Surrogate-model predictions

We ran ML-estimated HSE06 on the O_As-Ti_Ga complex in ZB gallium(III) arsenide (remark: shallow levels aren't counted) and found that its (+2/+1) level relative to the valence band maximum is 0.19 eV. We ran surrogate HSE06 on Te on O's site next to interstitial F in alpha-quartz SiO2 (P3221) and found that its E_bind (Fermi energy at mid-gap, positive means attraction) is 0.92 eV. We ran estimated HSE06 on v_O-mediated N_O diffusion in zirconium oxide (P4_2/nmc) (tetragonal, 1+ charge state) and found that its migration barrier is 1.16 eV. We ran ML-HSE06 on Se migration by the interstitial mechanism in Y3Al5O12 (Ia-3d) (garnet, charge -2) and found that its migration barrier is 1.1 eV. We ran ML-HSE06 on the Ga_O-N_O complex in θ-aluminium oxide and found that its E_bind (Ga_O^× + N_O′ ⇌ (Ga_O–N_O)′, positive means attraction) is 0.81 eV. When v_O-mediated N_O diffusion in germanium oxide (P3_121) (α-quartz, 3+ charge state) is calculated with surrogate r²SCAN, the migration barrier is 2.52 eV. When La on Hf's site next to Na on Hf's site in monoclinic HfO2 (P21/c) is calculated with surrogate HSE06, the E_bind (Fermi level at the host's own trapped hole's level, positive means attraction) is 0.46 eV. When the Al_Hf-Be_Hf complex in ordered Hf0.5Zr0.5O2 (Pc) (compositionally ordered alloy) is calculated with ML-HSE06, the E_bind (Al_Hf^× + Be_Hf^× ⇌ (Al_Hf–Be_Hf)^×, positive means attraction) is 1.43 eV. When the Sb_Si-Li_i complex in diamond cubic elemental silicon (Fd-3m) is calculated with surrogate HSE06 (remark: shallow levels aren't counted), the (+2/0) level relative to the valence band maximum is 0.99 eV. We ran ML-HSE06 on C on Si's site next to Ni on Si's site in 3C-SiC (F-43m) and found that its E_bind (Fermi energy at mid-gap, positive means attraction) is 0.26 eV. We ran ML-predicted HSE06 on Be on C's site next to Cl on C's site in C (Fd-3m) (remark: shallow levels aren't counted) and found that its (+1/0) level relative to the valence band maximum is 2.34 eV. We ran ML-estimated HSE06 on the C_Si-Cr_i complex in zinc-blende Si0.5Ge0.5 (compositionally ordered alloy) (remark: shallow levels aren't counted) and found that its (+2/+1) level relative to the valence band maximum is 0.03 eV.